Estimated by a model fitted to DFT

SiC (F-43m), Hf migration by the vacancy mechanism, 3C, on Si's site, paired with a vacancy of Si, charge -1 by ML-predicted r2SCAN => kinetic barrier to long-range diffusion 4.19 eV
monoclinic HfO2 (P21/c), complex of Na in place of one Hf atom and Y substituting for Hf by estimated HSE06 => complex binding energy for total charge -1 0.47 eV